Output of a DFT surrogate for known or invented materials (not first-principles results):

With ML-DFT (r2SCAN), we obtain for 4H-SiC(000-1) with a Zr2Cu overlayer a specific interfacial energy of 0.82 J/m².
Calculations on a-SiO2/a-HfO2 (oxide layer: 75% Be + 25% Lu) with ML-DFT (r2SCAN) (remark: a learned potential made the glass; this method failed a lab check; the HfO2 is largely crystalline) yield a shift in threshold voltage of -0.034 V.
Calculations on hexagonal gadolinium manganese aluminum sulfide (Gd3MnAlS7) in P63 with ML-DFT (r2SCAN) yield a B_0 of 64 GPa.
Calculations on tetragonal cobalt palladium nitride (CoPdN) in P4/mmm with ML-DFT (r2SCAN) yield a ρ(300 K) of 22.4 uOhm cm.
Calculations on triclinic C26H26BrN3O3 in P1 with ML-hybrid DFT (HSE06) yield an estimated energy gap of 3.84 eV.
Calculations on Cs_i diffusion in trigonal cesium zinc iodide (CsZn3I7) in P3m1 (ion charge: 1, path: the easiest) with ML-r²SCAN+rVV10 on a learned potential's paths yield an activation energy for migration of 0.29 eV.
Calculations on hexagonal lithium cerium fluoride (LiCeF5) in P63/mmc with ML-r²SCAN+rVV10 yield an estimated energy gap of 2.75 eV.
With ML-DFT (r2SCAN), we obtain for tetragonal Co4Ga intermetallic in I41/amd a ρ(300 K) of 10.8 uOhm cm.
Calculations on tetragonal ordered Sn0.4Ge0.6Bi2Te5 in I-4m2 with ML-r²SCAN+rVV10 yield an effective mass of holes of 0.66 m₀.
With ML-r²SCAN+U, we obtain for monoclinic RaMnCuB3O8 in P21 a shear modulus of 39.6 GPa.
Calculations on trigonal W3Mn8Au intermetallic in P3m1 with ML-DFT (r2SCAN) yield an estimated energy gap of 0.00 eV.
With ML-DFT (r2SCAN), we obtain for rhombohedral aluminum rhodium fluoride (AlRhF6) in R-3 (remark: without LO-TO splitting) a maximum zone-center phonon frequency (no LO-TO splitting) of 657 cm-1.